Estimates for ideal, clean interfaces

At the ML-r2SCAN+rVV10 level, a Ta5Ge3 (110)/ThRh3 (111) junction shows an ideal work of separation of 4.38 J/m2.